Estimates, from a fitted model

# ML-estimated refractive index; ML-estimated total thermal conductivity [W/(m K)]; ML-estimated volume per atom [Å³]
Br₂O | 2.4, 1.73, 25.0
K₂CaS₂O₈ | 1.5, 1.48, 14.26
PbGeF6 [Cmme] | 1.6, 1.31, 13.03
Mg₀.₀₁Cr₀.₉₉CuO₂ | 2.5, 5.1, 10.92
NaI₀.₇F₀.₃ | 1.7, 1.25, 27.1
H4Na2BIO4 [P4/nmm] | 1.6, 1.37, 12.47
Ba0.872Ca0.983Sr0.147SiCO6 | 1.7, 1.43, 13.43
Cd₀.₆Mn₀.₄Te | 2.8, 1.47, 32.0
Al₄C | 3.6, 21.5, 14.53
Ca3Mn2SO9 | 1.9, 2.44, 12.38
Sr₂Ni₀.₄Cu₀.₆TeO₆ | 2.0, 2.56, 12.42
C₆H₄CrN₃O₄Te [#2] | 1.9, 1.98, 13.50
Rb₄Te₂PbBr₁₄ | 2.2, 0.322, 35.6
K₂NiSe₂O₁₄H₁₂ | 1.5, 1.26, 10.95
Rb3Tl2Cl9 | 1.7, 0.65, 29.6
ZnSiSb₂ | 3.9, 12.8, 27.0
Al₂Ge₃Pd₃O₁₂ | 2.1, 7.1, 10.76
K₆Mg₂Si₄SO₁₆ | 1.6, 1.70, 14.02
Mg1.3Ga1.7O4 | 1.8, 11.0, 10.31
Ag5.99Ca0.01SiF12 | 1.7, 0.78, 14.29
Mg0.97Al0.03O | 1.7, 27.5, 9.26
Hf2N2O | 2.6, 9.7, 12.50
MoO₀.₁S₁.₉ | 3.8, 48.9, 17.64
NaNb₃S₄O₁₆ | 1.9, 1.85, 14.23
RbZnCuF6 | 1.5, 1.72, 13.94
Li2Ca2(SO4)3 [P213] | 1.6, 1.87, 12.25
VKS₃ | 2.5, 1.25, 24.1
CdZn₂O₃ | 2.1, 12.0, 13.13
Cs₂Mo₁.₇S₀.₃O₇ [#14] | 1.7, 1.09, 19.42
Cs2Ca3Si3S10 | 2.0, 1.08, 26.0
K₃MnAsCO₇ | 1.6, 1.36, 15.01
K6S2ClO8F | 1.5, 0.98, 18.18